Approximate values from a learned model for real and hypothetical materials:

Calculations on LaCuC (#12) with ML-r2SCAN meta-GGA yield a reflectivity at 633 nm of 50 %.
Calculations on Ca7La10ZnGe11 (#119) with ML-r2SCAN meta-GGA yield a reflectivity at 633 nm of 47 %.
With ML-r2SCAN meta-GGA, we obtain for Ag5Al9 (#152) a reflectivity at 633 nm of 78 %.
With ML-r2SCAN meta-GGA, we obtain for VRuIr2 (#40) a reflectivity at 633 nm of 64 %.
Calculations on Co2FeAu (#225) with ML-r2SCAN meta-GGA yield a reflectivity at 633 nm of 66 %.
Calculations on Mn2Ni2OGaAl2 (P-4m2) with ML-r2SCAN meta-GGA yield a reflectivity at 633 nm of 45 %.
Calculations on Sc3Fe2In3 (#189) with ML-r2SCAN meta-GGA yield a reflectivity at 633 nm of 56 %.
Calculations on BaPd6Si4 (#187) with ML-r2SCAN meta-GGA yield a reflectivity at 633 nm of 51 %.
Calculations on Mn5IrPt4 (#123) with ML-r2SCAN meta-GGA yield a reflectivity at 633 nm of 62 %.
Calculations on YRh2Al10 (Cmcm) with ML-r2SCAN meta-GGA yield a reflectivity at 633 nm of 62 %.
With ML-r2SCAN meta-GGA, we obtain for Ni18Sb6Pd2Au (#150) a reflectivity at 633 nm of 58 %.
Calculations on La8HfTi9Zn8 (#4) with ML-r2SCAN meta-GGA yield a reflectivity at 633 nm of 61 %.
With ML-r2SCAN meta-GGA, we obtain for TbNi10Si2 (#129) a reflectivity at 633 nm of 62 %.
With ML-r2SCAN meta-GGA, we obtain for MgRhSn2 (#62) a reflectivity at 633 nm of 55 %.
With ML-r2SCAN meta-GGA, we obtain for Zr3Cu2Ni4 (#12) a reflectivity at 633 nm of 55 %.
Calculations on NiAsSe (#31) with ML-r2SCAN meta-GGA yield a reflectivity at 633 nm of 50 %.
Calculations on YTh4CdAs4 (#87) with ML-r2SCAN meta-GGA yield a reflectivity at 633 nm of 38 %.
Calculations on Sc6Y2OI (#187) with ML-r2SCAN meta-GGA yield a reflectivity at 633 nm of 50 %.
With ML-r2SCAN meta-GGA, we obtain for Y2Sc4Ti3Ge9Pd9 (#166) a reflectivity at 633 nm of 51 %.
With ML-r2SCAN meta-GGA, we obtain for Cu8Ir9Pd12Pt3 (#156) a reflectivity at 633 nm of 73 %.
With ML-r2SCAN meta-GGA, we obtain for BaSrAuTe3 (#69) a reflectivity at 633 nm of 19 %.
With ML-r2SCAN meta-GGA, we obtain for Zr4Ta4Nb4Co3Sn (#99) a reflectivity at 633 nm of 59 %.
Calculations on CaAu4Sc (F-43m) with ML-r2SCAN meta-GGA yield a reflectivity at 633 nm of 58 %.
Calculations on La2IrCu3 (#69) with ML-r2SCAN meta-GGA yield a reflectivity at 633 nm of 52 %.